# Values estimated by a neural network for possibly hypothetical materials

| formula | symmetry | case | theory | remark | result |
|---|---|---|---|---|---|
| SrLa₂ZrO₆(022̄1) slab | R3, no. 146 | - | an ML model of the study of adsorption in HSE06+D4 (starting from r²SCAN+rVV10's structures) | - | adsorption energy of CO by HSE06+D4 -0.8 eV |
| amorphous Hf39Sr38Si16Zr7 oxide | - | - | ML-r²SCAN+rVV10 | a learned potential made the glass | formation energy -3.5 eV/atom |
| Cr₂S₃ | P1̄, no. 2 | P-on-S substitution (PS) | ML-HSE06 | further charges may be stable | transition level above valence band (0/-1) 0.5 eV |
| monolayer BiOBr/CoSi₂(111) | - | - | ML-r²SCAN+rVV10 | - | unrelaxed work of separation 0.3 J/m² |
| BaCrO4 | P21/c | Ba migration by the vacancy mechanism, charge: 2, path: the easiest | ML-HSE06 on a learned potential's paths | - | migration barrier 1.6 eV |
| SiGe channel with a Sc₂Ti₂O₇ dielectric | - | - | ML-r²SCAN with hybrid band edges | a learned potential made the glass; this method failed a lab check | electron barrier 1.0 eV |
| SrGdAl₃O₇ | P6₃/mmc, no. 194 | - | ML-r2SCAN | - | bulk modulus 134 GPa |
| amorphous Ta-Sr-O (cation ratio Ta:Sr = 65:35) | - | - | ML-r²SCAN with HSE06's shift | a learned potential made the glass; this method failed a lab check | predicted Tauc gap 5.0 eV |
| GdBrF₂ | P2₁/m, no. 11 | - | ML-r2SCAN | - | predicted band gap 3.5 eV |
| Ca₁₅Y₅Ir₆Pd₂ | Pmma, no. 51 | - | ML-r2SCAN | - | plasma frequency 1.8 eV |
| Zr₃Ir on In₂AsP(001) | - | - | ML-r2SCAN | - | interface energy -0.8 J/m² |
| CaSO4 | Cmcm | Li on Ca's site | ML-HSE06 | further charges may be stable | transition level above valence band (0/-1) 0.7 eV |
| BL CdF(OH) | - | - | ML-r²SCAN+rVV10 | this method failed a lab check | work of separation 0.55 J/m² |
| Zn3Sb on amorphous ZrO2 | - | - | ML-r2SCAN | a learned potential made the glass; this method failed a lab check | effective work function 4.0 eV |
| AgGa3As2S2 | P-4m2 | S on Ga's site | ML-HSE06 | further charges may be stable | transition level above valence band (0/-1) 0.7 eV |
| body-centered cubic Al | - | dilute Re solute | ML-r2SCAN | - | heat of solution from its element -0.7 eV |
| Na₂HPO₃(111) slab | P2₁/c, no. 14 | from the bulk band edges | ML-HSE06 | - | ionization energy 6.8 eV |
| Mn₂InCu₁₄Au₇F₄₈ | C2/m, no. 12 | - | ML-r2SCAN | - | shear modulus 20 GPa |
| LiZrPd₆ | P4/mmm, no. 123 | - | ML-r2SCAN | - | predicted band gap 0.0 eV |
| amorphous Ge15P28Te57 | - | - | ML-r²SCAN+rVV10 | a learned potential made the glass | Young's modulus 22 GPa |
| MgBiAl₂Si₂ | P3̄m1, no. 164 | - | ML-r2SCAN | - | plasma frequency 6.3 eV |
| Na₂ZnAlF₇ | Imma, no. 74 | - | ML-r2SCAN | - | mean electron effective mass 0.6 m_e |
| CdZn₂S₃ | Cc, no. 9 | Eu-on-Zn substitution (EuZn) | ML-r²SCAN with HSE06 band edges | further charges may be stable | transition level above valence band (+1/0) 1.0 eV |
| Mg₄Zn₃ | R3̄, no. 148 | Zn diffusion via vacancies, path: the easiest | ML-r²SCAN on a learned potential's paths | - | migration barrier 0.6 eV |